formula & space group & case & theory & solution enthalpy referenced to the pure solute element [eV] \\
\hline
hexagonal Hf & P63/mmc, hexagonal & dilute Pt impurity & ML-DFT (r2SCAN) & -0.97 \\
hexagonal Al & P63/mmc, hexagonal & dilute Ta impurity & ML-r2SCAN+rVV10 & -0.52 \\
cubic Sn & Fd-3m, cubic & dilute Cu impurity & ML-DFT (r2SCAN) & 1.29 \\
cubic Cr & Im-3m, cubic & dilute Pd impurity & ML-DFT (r2SCAN) & 0.51 \\
Mg & Im-3m & dilute Al solute & ML-DFT (r2SCAN) & 0.04 \\
hexagonal Ru & P63/mmc, hexagonal & dilute Nb impurity & ML-DFT (r2SCAN) & -0.55 \\
face-centered cubic Rh & - & dilute Pt impurity & ML-DFT (r2SCAN) & -0.08 \\